Estimated by a model fitted to DFT

crystal  functional  remark  work of separation [J/m²]
cubic BaO(100) on rhombohedral CuGaO2(01-12)  ML-predicted r²SCAN+rVV10  -  0.6
Fd-3m YIr2(110) on Pnma BaCu2Se2(001)  ML-predicted r²SCAN+rVV10  this method failed a lab check: work of separation  2.8
cubic Ca3SnO(110) on tetragonal Ba2HfS4(001)  ML-predicted r²SCAN+rVV10  -  0.7
I4/mcm Mo2B(001) on Fm-3m Al(100)  ML-predicted r²SCAN+rVV10  -  4.5
fcc Pt(111) on C15 ScNi2(110)  ML-predicted r²SCAN+rVV10  -  4.8
Ir(111) on SnO2(100) (rutile structure)  ML-predicted r²SCAN+rVV10  this method failed a lab check: a work of adhesion's change between two substrates  1.6
orthorhombic NiGe(001) on tetragonal YPO4(100)  ML-predicted r²SCAN+rVV10  this method failed a lab check: work of separation  0.5
monoclinic Ni3Sn4(20-1) on orthorhombic Ru2Si(001)  ML-predicted r²SCAN+rVV10  -  3.1
hexagonal Cr2AlC(0001) on orthorhombic Sc2S3(001)  ML-predicted r²SCAN+rVV10  this method failed a lab check: work of separation  1.9
hexagonal WC(10-11) on tetragonal Pt3Ge(112)  ML-predicted r²SCAN+rVV10  -  4.2
trigonal Hf2N2S(0001) on rhombohedral Ca2Pt3O8(0001)  ML-predicted r²SCAN+rVV10  -  0.5
hexagonal ZnS(10-10) [4H polytype] on orthorhombic K2Se3(110)  ML-predicted r²SCAN+rVV10  -  0.4
P4/nmm HfSiS(001) on Fm-3m TaC(100)  ML-predicted r²SCAN+rVV10  -  0.8
cubic HfN(100) on tetragonal Na2HgO2(110)  ML-predicted r²SCAN+rVV10  this method failed a lab check: work of separation  3.3
orthorhombic Al4CO4(110) on trigonal Se(10-10)  ML-predicted r²SCAN+rVV10  -  0.6
Pm-3n Cr3Si(100) on Cmcm TaB(111)  ML-predicted r²SCAN+rVV10  -  4.8
Fm-3m TbTe(100) on R-3m KErTe2(10-11)  ML-predicted r²SCAN+rVV10  this method failed a lab check: work of separation  0.5
orthorhombic ScSi(111) on cubic GaAs(110)  ML-predicted r²SCAN+rVV10  this method failed a lab check: work of separation  1.3
CaTiO3(001) (orthorhombic perovskite type) covered by Pd(111)  ML-predicted r²SCAN+rVV10  this method failed a lab check: a work of adhesion's change between two substrates  1.2
Hf-terminated SrHfO3(010) (orthorhombic perovskite type) covered by Ta(110)  ML-predicted r²SCAN+rVV10  this method failed a lab check: a work of adhesion's change between two substrates  2
Fd-3m Bi2Ru2O7(100) on Fm-3m LaSb(100)  ML-predicted r²SCAN+rVV10  -  1.7
antiperovskite Ti3InN(110) on delafossite PtCoO2(01-12)  ML-predicted r²SCAN+rVV10  -  4.3
C40 TaGe2(0001) on hexagonal Zr3Al3C5(0001)  ML-predicted r²SCAN+rVV10  -  2.7
Pm-3m MgPd(100) on Fm-3m AgCl(110)  ML-predicted r²SCAN+rVV10  this method failed a lab check: work of separation  1.8